# A fitted model's guesses for known or invented materials (not first-principles results)

Task: estimate the ML-r2SCAN+rVV10 shifted to the HSE06 gap result for C22H46P6S2 in P-1.
Answer: E$_{onset}$ (direct absorption, α = 1/μm) 4.30 eV

Q: What does ML-r2SCAN shifted to the HSE06 gap give for Na$_{14}$Zn$_{7}$PHF$_{28}$ in P-1, #2?
A: The E$_{onset}$ (direct absorption, α = 1/μm) is 3.87 eV.

Task: estimate the ML-r2SCAN+rVV10 shifted to the HSE06 gap result for C$_{14}$H$_{28}$Cr$_{3}$N$_{6}$O$_{20}$P$_{4}$ in P-1, #2.
Answer: E$_{onset}$ (direct absorption, α = 1/μm) 4.12 eV

Task: estimate the ML-r2SCAN+rVV10 shifted to the HSE06 gap result for CeSI in Pbca, #61.
Answer: E$_{onset}$ (direct absorption, α = 1/μm) 3.35 eV

Task: estimate the ML-r2SCAN+rVV10 shifted to the HSE06 gap result for RbLiAgSb in P2$_{1}$/m, #11.
Answer: E$_{onset}$ (direct absorption, α = 1/μm) 1.75 eV

Task: estimate the ML-r2SCAN+rVV10 shifted to the HSE06 gap result for K3Bi3HfS8 in R-3m.
Answer: E$_{onset}$ (direct absorption, α = 1/μm) 3.04 eV

Q: What does ML-r2SCAN shifted to the HSE06 gap give for RaZnAl$_{4}$O$_{8}$ in Imm2, #44?
A: The E$_{onset}$ (direct absorption, α = 1/μm) is 6.14 eV.

Task: estimate the ML-r2SCAN+rVV10 shifted to the HSE06 gap result for C$_{10}$H$_{8}$CaCl$_{2}$Ru$_{2}$ in C2/c, #15.
Answer: E$_{onset}$ (direct absorption, α = 1/μm) 3.23 eV

Task: estimate the ML-r2SCAN shifted to the HSE06 gap result for orthorhombic perovskite ScNdO$_{3}$.
Answer: E$_{onset}$ (direct absorption, α = 1/μm) 6.21 eV

Q: What does ML-r2SCAN shifted to the HSE06 gap give for YbScAl3As3Se12 in P-1?
A: The E$_{onset}$ (direct absorption, α = 1/μm) is 1.45 eV.

Task: estimate the ML-r2SCAN+U shifted to the HSE06 gap result for Sr$_{3}$CoRhS$_{6}$ in C2/c, #15.
Answer: E$_{onset}$ (direct absorption, α = 1/μm) 1.50 eV

Task: estimate the ML-r2SCAN+rVV10 shifted to the HSE06 gap result for Sc$_{2}$Te$_{3}$ in P-31c, #163.
Answer: E$_{onset}$ (direct absorption, α = 1/μm) 1.25 eV

Q: What does ML-r2SCAN+rVV10 shifted to the HSE06 gap give for C$_{10}$H$_{9}$ClSe$_{4}$S in P-1, #2?
A: The E$_{onset}$ (direct absorption, α = 1/μm) is 2.37 eV.

Task: estimate the ML-r2SCAN shifted to the HSE06 gap result for AgTi4(CrO4)6 in P-1.
Answer: E$_{onset}$ (direct absorption, α = 1/μm) 1.44 eV

Q: What does ML-r2SCAN shifted to the HSE06 gap give for RbNaTeF$_{6}$ in P312, #149?
A: The E$_{onset}$ (direct absorption, α = 1/μm) is 5.45 eV.

Task: estimate the ML-r2SCAN shifted to the HSE06 gap+SOC result for Sn(PF$_{6}$)F in P-1, #2.
Answer: E$_{onset}$ (direct absorption, α = 1/μm) 5.87 eV

Task: estimate the ML-r2SCAN+rVV10 shifted to the HSE06 gap result for Hg$_{2}$ZrO$_{4}$ in Fddd, #70.
Answer: E$_{onset}$ (direct absorption, α = 1/μm) 3.27 eV

Task: estimate the ML-r2SCAN+U shifted to the HSE06 gap result for CuZn$_{2}$Hf$_{3}$O$_{8}$ in C2/m, #12.
Answer: E$_{onset}$ (direct absorption, α = 1/μm) 1.99 eV

Q: What does ML-r2SCAN+rVV10 shifted to the HSE06 gap give for Fr2HBr in R-3m?
A: The E$_{onset}$ (direct absorption, α = 1/μm) is 4.01 eV.

Q: What does ML-r2SCAN+U shifted to the HSE06 gap give for Tl$_{4}$MoF$_{7}$ in C2/m, #12?
A: The E$_{onset}$ (direct absorption, α = 1/μm) is 3.30 eV.

Task: estimate the ML-r2SCAN shifted to the HSE06 gap+SOC result for C12H19UCl2P2 in P-1.
Answer: E$_{onset}$ (direct absorption, α = 1/μm) 2.51 eV

Task: estimate the ML-r2SCAN shifted to the HSE06 gap result for SnHo2S4 in Pnma.
Answer: E$_{onset}$ (direct absorption, α = 1/μm) 2.80 eV

Q: What does ML-r2SCAN shifted to the HSE06 gap give for Li$_{2}$Pb$_{3}$PuS$_{6}$ in C2/m, #12?
A: The E$_{onset}$ (direct absorption, α = 1/μm) is 1.52 eV.

Q: What does ML-r2SCAN+U shifted to the HSE06 gap give for CoGdTeO$_{6}$ in C2/c, #15?
A: The E$_{onset}$ (direct absorption, α = 1/μm) is 3.22 eV.